Neural-network predictions for possibly hypothetical materials (not simulated directly).

ML-r²SCAN with HSE06's shift gives amorphous P–Mg–O–N (21.2 at.% P, 19.6 at.% Mg, 31.9 at.% O and 27.2 at.% N) (remark: a learned potential made the glass; this method failed a lab check) an estimated Tauc gap of 5.2 eV.
ML-DFT-r2SCAN predicts that Y2Mg3NiPd4 [Im-3m, #229] has a plasma frequency of 4.4 eV.
ML-DFT-HSE06 predicts that zinc substituting for aluminum in Ba3AlF9 [Pnma, #62] (remark: further charges may be stable) has a transition level above valence band (0/-1) of 1.6 eV.
ML-DFT-r2SCAN predicts that Ca6Mg(SnO3)7 [R-3] has an estimated band gap of 3.5 eV.
ML-r²SCAN+rVV10 gives 1L-WSSe (S side down) supported on Ni(111) a unrelaxed work of separation of 1.3 J/m².
ML-r²SCAN+rVV10 gives amorphous Al–Nb–Hf–O (16.8 at.% Al, 11 at.% Nb, 6.5 at.% Hf and 65.7 at.% O) (remark: a learned potential made the glass) a density of 5.1 g/cm³.
ML-r²SCAN with HSE06 band edges gives a film of YSi on H-terminated diamond(001) (remark: this method failed a lab check) an electron barrier of 3.6 eV.
ML-r²SCAN with HSE06 band edges gives VRh3 on InP(110) (remark: this method failed a lab check) an electron barrier of 0.4 eV.
ML-r²SCAN+rVV10 gives 2L-ScAsSe4 (remark: this method failed a lab check) a work of separation of 0.27 J/m².
ML-r²SCAN+rVV10 predicts that YMg4Pd [Cmcm] has a bulk modulus of 53 GPa.
ML-r²SCAN+rVV10 with HSE06 band edges gives rhombohedral Bi2Se3(0001) deposited on monoclinic GdTaO4(010) (remark: 4f levels left out) a valence offset (film less substrate) of 2.5 eV.
ML-r²SCAN+rVV10 gives Sr2BiScTe4 [P-6m2, #187] a formation energy of -1.4 eV/atom.
ML-DFT-r2SCAN gives crystalline NbC on amorphous HfSiO4 (remark: a learned potential made the glass) a unrelaxed work of separation of 1.1 J/m².
ML-r²SCAN with hybrid band edges gives the a-Al0.7Nb0.3O1.8/1L-MoS2 heterojunction (remark: a learned potential made the glass; this method failed a lab check) an electron barrier of 1.3 eV.
ML-DFT-r2SCAN predicts that amorphous Ta–Si–O–N (21.9 at.% Ta, 11.8 at.% Si, 42.5 at.% O and 23.9 at.% N) (remark: a learned potential made the glass) has a formation energy of -2.1 eV/atom.
ML-HSE06 + SOC gives the In0.6875Al0.3125As0.875P0.125/In0.6875Ga0.3125As0.5625P0.4375 interface, coherently strained to (001)-oriented GaSb (remark: this method failed a lab check) a hole barrier from the first layer into the second of -0.1 eV.
ML-r²SCAN+rVV10 with HSE06 band edges gives P-31m Ta2N(0001) on F-43m BeS(110) (remark: this method failed a lab check) an electron barrier of 1.3 eV.
ML-r²SCAN with HSE06's shift predicts that amorphous GeTeSe (atomic ratio Ge:Te:Se = 12:35:53) (remark: a learned potential made the glass; this method failed a lab check) has an estimated Tauc gap of 1.0 eV.
ML-DFT-r2SCAN gives Ti3W5Rh2 [P4/mmm, #123] a formation energy of -0.3 eV/atom.
ML-r²SCAN+rVV10 predicts that Fm-3m Fe3Si(110) on Im-3m W(111), fit 3 (remark: this method failed a lab check) has a work of separation of 4.4 J/m².
ML-r²SCAN+D3 gives amorphous GeSbTeSe (atomic ratio Ge:Sb:Te:Se = 27:12:24:37) (remark: a learned potential made the glass) a formation energy of -0.1 eV/atom.
ML-RPBE predicts that Ti2Ni (112) [I4/mcm, #140] has an adsorption energy of S by RPBE of -3.2 eV.
ML-r²SCAN with HSE06 band edges predicts that hydrogen in an interstitial position in Mg2TeO3 [P-3, #147] (remark: further charges may be stable) has a transition level above valence band (+1/0) of 1.6 eV.
ML-r²SCAN+rVV10 gives PdSnSe4 [R-3m, #166] (temperature: 300) a mean lattice thermal conductivity with one isotope of each element at 300 K by the Boltzmann equation in r2SCAN of 17 W/(m K).
ML-r²SCAN+rVV10 gives Li2BaThSe4 [P2/m] a mean electron effective mass of 0.6 m_e.
ML-DFT-r2SCAN gives Ba3Sc4O9 (0001) [R-3m, #166] an ionization energy of 2.4 eV.
ML-DFT-HSE06 predicts that K2MgPaS4 [P2/m] has an estimated band gap of 2.1 eV.
ML-r²SCAN+rVV10 with HSE06 band edges gives hexagonal CuScO2(11-20) deposited on orthorhombic BaSiO3(001) a valence offset (film less substrate) of 2.7 eV.
ML-r²SCAN+rVV10 predicts that LiB(OH)4 [Pm, #6] has a shear modulus of 25 GPa.
ML-r²SCAN+rVV10 gives AgCuPO4 [C2/m, #12] a bulk modulus of 92 GPa.
ML-DFT-r2SCAN gives Tb4Ti2C3S3 [C2/c, #15] (remark: 4f levels left out) an estimated band gap of 0.0 eV.
an ML model of the study of adsorption in HSE06 (starting from r²SCAN's structures) gives NiIrSi (210) [Pnma, #62] an adsorption energy of H by HSE06 of -0.8 eV.